# Properties predicted by machine learning for real and hypothetical materials

[ML-HSE06 on a learned potential's paths] Sc₃KSe₄ (#194), Seᵢ migration, path: the easiest: migration barrier = 0.5 eV
[ML-DFT-r2SCAN] a-In₂O₃-ZnO-ZrO₂ (29.9 mol% In₂O₃ and 11.7 mol% ZrO₂, balance ZnO) (remark: a learned potential made the glass): static dielectric constant = 16